Machine-learning estimates, not calculations

formula, system, method, rate-limiting migration barrier [eV]
HfO2, "diffusing Sr interstitials [+2], polar orthorhombic", surrogate r2SCAN, 2.02